Estimates, from a fitted model

# ML-estimated θ_D [kelvins]; ML-estimated average volume per atom [Å³]; ML-estimated Vickers hardness [GPa]
Ga2W3Co = 350 14.34 9.0
Y3In5Se12 = 210 26.4 2.46
K0.95Ni1.86S0.03Se1.97 = 210 20.5 1.53
Gd2.8087Eu0.1793Sn0.996Mn0.02 = 190 30.1 2.01
Hf0.33Ta0.67 = 190 19.74 3.66
Li8SiS6 = 450 16.66 2.41
Sr3ZnIrS6 (R-3c) = 270 22.3 3.59
Ru0.82Fe0.18O2 = 550 10.33 14.6
Er1.82Ni20.79B6Pd0.21 = 430 10.47 9.3
Bi14W5Se36 = 160 26.4 1.30
TePPd = 240 20.3 4.89
Y3Nb3Sn3Ru = 270 22.0 5.1
ZrAu = 270 19.63 2.97
Hf3Ga2Zn2N3 (I4/mmm) = 370 13.68 7.2
CsCo2As2 = 250 21.6 4.25
Nb2GaFe2.88Te0.12 (P63/mmc) = 410 13.92 11.5
KSn2Rh2 (I4/mmm) = 210 22.7 3.27
MnInAgO0.2Te2.8 (F-43m) = 150 30.5 1.42
RbCa2PI2 = 200 35.0 1.54
Ba0.85Rh4Ge0.01Sn11.99 = 250 22.7 4.37
Zr3NiC = 370 16.77 8.7
PrGa4Si4 (P42/nmc) = 360 20.2 5.6
Ce3ReO8 = 370 13.73 8.5
SiCSn = 450 16.48 9.7